crystal, symmetry, theory, effective longitudinal optical phonon frequency [meV]
C3SnO8, P-1, ML-r2SCAN, 62.7
HfLi8O6, "R-3, No. 148", ML-r2SCAN, 80.4
BiS2Tl, "P1, No. 1", ML-r2SCAN+rVV10 and r2SCAN, 22.3
As2Na5O20Sb2V3, "I4/mcm, No. 140", ML-r2SCAN, 53.0
AlBaNO, "Pca2_1, No. 29", ML-r2SCAN, 46.9
Sr3(BO3)(PO4), P63mc, ML-r2SCAN, 48.1
Al3Bi4FeTe12, "I-4m2, No. 119", ML-r2SCAN, 15.0
BrCl6Cs2Sb, "Fm-3m, No. 225", ML-r2SCAN+rVV10 and r2SCAN, 19.2
magnesium chloride diammoniate, "Pnma, No. 62", ML-r2SCAN+rVV10 and r2SCAN, 41.8
Ge2P3Sb3Si, "P2_1, No. 4", ML-r2SCAN+rVV10 and r2SCAN, 29.4
MgP, "P2_1/c, No. 14", ML-r2SCAN, 41.0
CaGe2HfO7, "C2, No. 5", ML-r2SCAN, 56.8
HfO9Si3Sr, "P-6c2, No. 188", ML-r2SCAN, 61.5
Co4Rh12Se21S3, R3, ML-r2SCAN+U, 25.5
molybdenum trioxide, "P-1, No. 2", ML-r2SCAN, 76.7
LaAsO3, P21/c, ML-r2SCAN+rVV10 and r2SCAN, 52.7
Cd2NbO6Y, "P2_1/c, No. 14", ML-r2SCAN, 64.2
gallium(III) sulfide, "Cmc2_1, No. 36", ML-r2SCAN+rVV10 and r2SCAN, 37.5
SrGaON, Pca21, ML-r2SCAN, 56.9
SnDy2O4, C2/c, ML-r2SCAN+rVV10 and r2SCAN, 53.6
Ca2In2NiO12Ti3, "P1, No. 1", ML-r2SCAN, 73.4
Mg2RuO4(SeO3), P21, ML-r2SCAN, 60.9
SrBi2Ga2O7, I-4, ML-r2SCAN, 40.3
Al2Mg2N4Sr, "P2_1/m, No. 11", ML-r2SCAN, 62.3
AlGaSe3TeZn, "P1, No. 1", ML-r2SCAN+rVV10 and r2SCAN, 31.0
Ca3Fe2N4, P21/c, ML-r2SCAN, 54.2
AgGaS2, I-42d, ML-r2SCAN, 37.1
SnTa2O6, R3m, ML-r2SCAN, 63.7
Ag2CdO4Ru, "P1, No. 1", ML-r2SCAN, 40.1
AgAsN2, "I-42d, No. 122", ML-r2SCAN, 62.7
SrScZnAgS4, P1, ML-r2SCAN, 29.8
LiMn2NaSb2, "P4/nmm, No. 129", ML-r2SCAN+rVV10 and r2SCAN, 23.4